Estimated by a model fitted to DFT

Compound  Method  Remark  Work of separation W_sep [J/m^2]
AuSn4(010)/CdTe(100) interface  ML-predicted r²SCAN+rVV10  this method failed a lab check: work of separation  0.5
Cr3Si(100)/Fe2B(001) interface  ML-predicted r²SCAN+rVV10  -  5.1
Fm-3m Ni(110) on Cmc21 Gd3GaO6(110)  ML-predicted r²SCAN+rVV10  this method failed a lab check: work of separation  1.6
WC(10-10)/CaH2(001) interface  ML-predicted r²SCAN+rVV10  this method failed a lab check: work of separation  1.5
Ibam V6Si5(010) on Fm-3m Cs2ZrCl6(100)  ML-predicted r²SCAN+rVV10  this method failed a lab check: work of separation  0.3
Au(110)/IrGe4(10-11) interface  ML-predicted r²SCAN+rVV10  -  2
I-4 Zr3Te(110) on Pm-3m PrMg(110)  ML-predicted r²SCAN+rVV10  -  2.3
C2/m Sr2Ru3O10(100) on R-3m Bi3Se4(0001)  ML-predicted r²SCAN+rVV10  -  0.3
ErNiSb(110)/FeSi(110) interface  ML-predicted r²SCAN+rVV10  -  3.1
Pd3S(111)/ZrN(100) interface  ML-predicted r²SCAN+rVV10  -  2.8
RuAl(100)/Co2FeAl(100) interface  ML-predicted r²SCAN+rVV10  -  4.6
MnGa(001)/Au(110) interface  ML-predicted r²SCAN+rVV10  -  3.4
ZrC(100)/Mo2N(001) interface  ML-predicted r²SCAN+rVV10  -  2.5
Cu(110)/ScB12(100) interface  ML-predicted r²SCAN+rVV10  -  3.3
NbAs2(001)/Zr3Al3C5(0001) interface  ML-predicted r²SCAN+rVV10  -  2.6
CuS(0001)/Se(10-10) interface  ML-predicted r²SCAN+rVV10  this method failed a lab check: work of separation  0.7
LuRh2(110)/BiAlO3(11-20) interface  ML-predicted r²SCAN+rVV10  this method failed a lab check: work of separation  3.4
Hf5Te4(110)/LaRu2(110) interface  ML-predicted r²SCAN+rVV10  -  2.7
La3TaO7(100)/K2Se3(010) interface  ML-predicted r²SCAN+rVV10  -  1.3
CuSe2(101)/TiW(100) [bcc (100)] interface  ML-predicted r²SCAN+rVV10  -  4.6
MnBi(10-10)/FeSi(110) interface  ML-predicted r²SCAN+rVV10  this method failed a lab check: work of separation  2.3
Ru(0001)/CoF2(101) interface  ML-predicted r²SCAN+rVV10  this method failed a lab check: work of separation  1.3
HgPo(100)/ZnIn2Te4(100) interface  ML-predicted r²SCAN+rVV10  this method failed a lab check: work of separation  0.3
Pm-3m SrTl(100) on Fm-3m BaS(100)  ML-predicted r²SCAN+rVV10  this method failed a lab check: work of separation  0.6